Formula	Symmetry	System	Functional	Remark	Result
junction between In0.25Ga0.75P0.1875Sb0.8125 and SiGe (Ge content 96.875%), strained to Si0.5Ge0.5 (001)	-	-	ML-HSE06 with spin–orbit coupling	this method failed a lab check	conduction band offset E_c(second layer) − E_c(first layer) 0.08 eV
amorphous SiAsS (atomic ratio Si:As:S = 7:7:86)	-	-	ML-r2SCAN with HSE06's shift	a learned potential made the glass; this method failed a lab check	predicted Tauc gap 2.43 eV
Te in Cu at 900 K	-	-	ML-r2SCAN meta-GGA	-	grain boundary segregation free energy -0.91 eV
Zr3Ga6Si3Ni4Rh2	No. 164	-	ML-r2SCAN meta-GGA	-	compression modulus 159 GPa
Ru4Mo	No. 131	-	ML-r2SCAN meta-GGA	-	predicted bandgap 0.00 eV
Sc4OsBr4	C2/c	-	ML-r2SCAN+rVV10	-	hole effective mass m_p* 2.96 m₀
BeZn(CN2)2	No. 24	-	ML-HSE06 hybrid DFT	-	predicted bandgap 4.81 eV
beta-quartz-type aluminium phosphate	-	neutral O monovacancy, oxygen chemical potential at its upper limit	ML-r2SCAN meta-GGA	-	ΔE_f 5.10 eV
YCuS2(100) [Pnma]/GeTe(100) [Fm-3m] heterojunction	-	-	ML-r2SCAN+rVV10 with HSE06 band edges	-	valence band offset E_v(film) − E_v(substrate) -1.70 eV
BaCo on amorphous Al2O3	-	-	ML-r2SCAN meta-GGA	a learned potential made the glass	unrelaxed work of separation 1.94 J/m²
Ru4Nb3	No. 62	Ru and Nb on each other's sites, charge: 0	ML-r2SCAN meta-GGA	-	swap energy ΔE_swap for two nearby atoms 0.77 eV
Ca2GeSiP4	I-4	-	ML-r2SCANh	-	predicted bandgap 2.17 eV